Learned estimates of DFT results for real and hypothetical materials

Crystal & Symmetry & System & Theory & Remark & Transition level ε(0/-) measured from the VBM [eV] \\
\hline
Ba₂SiO₄ (barium orthosilicate) & Pnma & C_{O} defect & ML-r²SCAN with HSE06 band edges & further charges may be stable & 3.66 \\
AlTaO₄ (aluminum tantalate) & I4₁md & W_{Ta} defect & ML-r²SCAN with HSE06 band edges & further charges may be stable & 4.17 \\
Mo₂O₃Se & P3m1 & v_{Se} defect & ML-r²SCAN+rVV10 with HSE06 band edges & further charges may be stable & 1.12 \\
stannite CdCu₂SnTe₄ & - & Se_{Te} defect & ML-r²SCAN+rVV10 with HSE06 band edges & further charges may be stable & 0.97 \\
Ca₃Hg₃Se₈Zn₂ & P1̄ & Se_{Zn} defect & ML-HSE06 & further charges may be stable & 1.38 \\
HfTiO4 & P-1 & Ti on Hf's site & ML-HSE06 & further charges may be stable & 3.79 \\
AsBePSi & Cc & Li_{Be} defect & ML-HSE06 & further charges may be stable & 0.05 \\
B₂BaSe₄ & Cccm & Hᵢ defect & ML-r²SCAN+rVV10 with HSE06 band edges & further charges may be stable & 1.28 \\
Cl₄MgRb₂ & I4/mmm & Clᵢ defect & ML-r²SCAN with HSE06 band edges & further charges may be stable & 2.14 \\
ordered GaSb₀.₁₂₅As₀.₈₇₅ & Pmn2₁ & Co_{Ga} defect & ML-r²SCAN+rVV10 with HSE06 band edges & further charges may be stable & 0.14 \\
TmPtSb & F-43m & Si on Sb's site & ML-HSE06 & further charges may be stable; 4f levels left out & 0.00 \\
chalcopyrite cadmium silicon phosphide & - & Al_{Si} defect & ML-HSE06 & further charges may be stable & 0.04 \\